- Ta2Se/monolayer MoTe2 contact: ML-r²SCAN+rVV10 unrelaxed work of separation 0.34 J/m²
- W (100)/monolayer PtTe2 contact: ML-r²SCAN+rVV10 unrelaxed work of separation 3.24 J/m²
- RhTe2/monolayer ZrNCl contact: ML-r²SCAN+rVV10 unrelaxed work of separation 0.22 J/m²
- Pd (100)/monolayer h-BN contact: ML-r²SCAN+rVV10 unrelaxed work of separation 0.62 J/m²